At the ML-r2SCAN with HSE06 band edges level, an I(Zn) center in zinc orthoperiodate (space group R3) (remark: further charges may be stable) shows a (-/0) defect level above the top of the valence band of 2.60 eV.
According to ML-r2SCAN+rVV10 with HSE06 band edges, a V(I) center in B10H14In2I2N4Se2 (space group P2_1/c) (remark: further charges may be stable) has a (-/0) defect level above the top of the valence band of 2.77 eV.
According to ML-r2SCAN with HSE06 band edges, a V(S) center in La6Al2SiS14 (space group P3) (remark: further charges may be stable) has a (-/0) defect level above the top of the valence band of 2.92 eV.
According to ML-r2SCAN with HSE06 band edges, a F(S) center in AgMg2GaS4 (space group I-42m) (remark: further charges may be stable) has a (-/0) defect level above the top of the valence band of 2.31 eV.
According to ML-DD-RSH-CAM, a S(i) center in CuAuS4 (space group P2_1/m) (remark: further charges may be stable) has a (-/0) defect level above the top of the valence band of 1.10 eV.
At the ML-r2SCAN+rVV10 with HSE06 band edges level, a Mg(In) center in InAlSb2 (space group P-4m2) (remark: further charges may be stable) shows a (-/0) defect level above the top of the valence band of 0.02 eV.
According to ML-r2SCAN+rVV10 with HSE06 band edges, a H(i) center in BaAu2SnS4 (space group C222_1) (remark: further charges may be stable) has a (-/0) defect level above the top of the valence band of 0.94 eV.
At the ML-HSE level, an Al(Ge) center in germanium(IV) sulfide (space group P4_2/nmc) (remark: further charges may be stable) shows a (-/0) defect level above the top of the valence band of 0.55 eV.
According to ML-r2SCAN with HSE06 band edges, an As(Al) center in AlSiAs (space group Pmn2_1) (remark: further charges may be stable) has a (-/0) defect level above the top of the valence band of 1.61 eV.
At the ML-r2SCAN with HSE06 band edges level, interstitial H in CuAlO2 (space group R-3m) (remark: further charges may be stable) shows a (-/0) defect level above the top of the valence band of 2.51 eV.
According to ML-r2SCAN with HSE06 band edges, a N(Se) center in LiGeSe2 (space group P-1) (remark: further charges may be stable) has a (-/0) defect level above the top of the valence band of 0.64 eV.
At the ML-HSE level, Pt-site Sm in orthorhombic PtO2 (space group Pnnm, #58) (remark: further charges may be stable; 4f levels left out) shows a (-/0) defect level above the top of the valence band of 0.06 eV.